Rough figures, taken from calculations and perturbed at random

compound & space group & case & method & remark & result \\
\hline
HfZrO4 & Pc & N on O's site next to a vacancy of O, an ordered alloy & approximate HSE & a level of N_O–v_O may be missing & binding energy (positive if they attract) (N_O(-1) + v_O(-2) → N_O–v_O(-3)) -0.15 eV \\
diamond cubic Si & Fd-3m & Zn on Si's site next to interstitial Cu & approximate HSE & - & binding energy (positive if they attract) (Zn_Si(0) + Cu_i(+1) → Zn_Si–Cu_i(+1)) 0.4 eV \\
monoclinic HfO$_{2}$ & No. 14 & Lu$_{Hf}$–Sn$_{Hf}$ & approximate HSE & - & binding energy (positive if they attract) (between neutral defects) 0.38 eV \\
rutile (TiO$_{2}$) & - & Ga$_{Ti}$–V$_{O}$ & approximate HSE & sensitive to the host's soft mode & binding energy (positive if they attract) (between neutral defects) 3.08 eV \\
monoclinic ZrO$_{2}$ & No. 14 & Sr$_{Zr}$–Ta$_{Zr}$ & approximate HSE & the host may rearrange around Sr_Zr–Ta_Zr(+1); the host may rearrange around Sr_Zr(+2) & binding energy (positive if they attract) (Fermi level at the host's own trapped hole's level) -0.55 eV \\
sinoite (Si$_{2}$N$_{2}$O) & - & N$_{O}$–V$_{O}$ & approximate HSE & - & binding energy (positive if they attract) (N_O(-1) + v_O(-1) → N_O–v_O(-2)) 0.2 eV \\
wurtzite AlN & P63mc & B on Al's site next to a vacancy of Al & approximate HSE & B_Al–v_Al can rearrange into a lower defect; v_Al can rearrange into a lower defect & binding energy (positive if they attract) (B_Al(0) + v_Al(-3) → B_Al–v_Al(-3)) -0.15 eV \\
quartz (SiO$_{2}$) & No. 154 & B$_{Si}$–F$_{i}$ & approximate HSE & B_Si–F_i can rearrange into a lower defect; F_i can rearrange into a lower defect & binding energy (positive if they attract) (Fermi level at mid-gap) -0.77 eV \\